These calculated values have been blurred a little, so none is exact

approximate hybrid DFT (HSE06) run on zinc-blende Si₀.₅Ge₀.₅ (F-43m), V_Si-As_Si, ordered alloy (remark: As_Si–v_Si(-1) can rearrange into a lower defect; As_Si–v_Si(-2) can rearrange into a lower defect) finished: transition level above valence band (-1/-2) = 0.88 eV
approximate hybrid DFT (HSE06) run on monoclinic hafnia, N_O-Ca_Hf finished: transition level above valence band (-2/-3) = 1.93 eV
approximate hybrid DFT (HSE06) run on hafnon (hafnium orthosilicate), Si_Hf finished: transition level above valence band (0/-1) = 5.51 eV
approximate hybrid DFT (HSE06) run on rutile stannic oxide (P4₂/mnm), N_O-N_O finished: transition level above valence band (+2/0) = 2.28 eV
approximate hybrid DFT (HSE06) run on zinc-blende InP (F-43m), P on In's site next to Zn on In's site finished: transition level above valence band (0/-1) = 1.18 eV
approximate hybrid DFT (HSE06) run on theta-aluminum oxide, Hᵢ-V_Al finished: transition level above valence band (+1/0) = 0.22 eV
approximate hybrid DFT (HSE06) run on gallium(III) arsenide, Cu_Ga-B_Ga finished: transition level above valence band (0/-1) = 0.13 eV
approximate hybrid DFT (HSE06) run on 4H-silicon carbide (P6₃mc), Ga_Si-Ga_Si finished: transition level above valence band (-1/-2) = 0.55 eV
approximate hybrid DFT (HSE06) run on monoclinic gallium(III) oxide, V_Ga-Hf_Ga (remark: the host may rearrange around Hf_Ga–v_Ga(+1); Hf_Ga–v_Ga can rearrange into a lower defect) finished: transition level above valence band (+1/0) = 0.45 eV
approximate hybrid DFT (HSE06) run on ordered Hf₀.₅Zr₀.₅O₂ (Pc), C_O-Al_Hf, ordered alloy finished: transition level above valence band (+3/0) = 3.29 eV
approximate hybrid DFT (HSE06) run on silicon, Bi_Si-Au_Si (remark: at or just beyond a band edge in HSE06) finished: transition level above valence band (+2/+1) = 0.56 eV
approximate hybrid DFT (HSE06) run on rutile (titania), Ga_Ti (remark: sensitive to the host's soft mode) finished: transition level above valence band (0/-1) = 0.23 eV
approximate hybrid DFT (HSE06) run on cubic diamond (carbon), S_C-S_C finished: transition level above valence band (0/-1) = 4.37 eV
approximate hybrid DFT (HSE06) run on monoclinic zirconium dioxide, Sc_Zr-N_O finished: transition level above valence band (+2/+1) = 1.68 eV
approximate hybrid DFT (HSE06) run on zircon (ZrSiO₄), Y_Zr-Y_Zr finished: transition level above valence band (-1/-2) = 0.59 eV
approximate hybrid DFT (HSE06) run on sinoite (disilicon dinitride oxide), P_Si-F_O finished: transition level above valence band (+2/+1) = 2.1 eV